| crystal | space group | system | functional | result |
|---|---|---|---|---|
| BaAs4N4 | P-6m2 | Ba migration by the vacancy mechanism, charge: 3, path: the easiest | ML-r2SCAN on a learned potential's paths | migration energy 1.39 eV |
| rhombohedral V8Ga intermetallic | R-3, rhombohedral | (01-12) slab | ML-r2SCAN meta-GGA | E_vac − E_F 3.97 eV |
| trigonal Ti18Mn17InGa4 intermetallic | P3m1, trigonal | (10-10) slab | ML-r2SCAN meta-GGA | E_vac − E_F 3.87 eV |
| rhombohedral N3InScSe2(0001) surface | R-3m, rhombohedral | - | ML-RPBE | DFT-RPBE adsorption energy E_ads of S 1.12 eV |